These calculated values have been blurred a little, so none is exact

Compound  Case  Method  Remark  Result
bixbyite In2O3  F_O-F_i complex  approximate HSE06  F_i can rearrange into a lower defect  complex binding energy for total charge 0 1.01 eV
germanium  Ge vacancy paired with a F_i interstitial  approximate HSE06  -  energy lowering upon pairing, v_Ge(0) + F_i(-1) → v_Ge–F_i(-1) 2.2 eV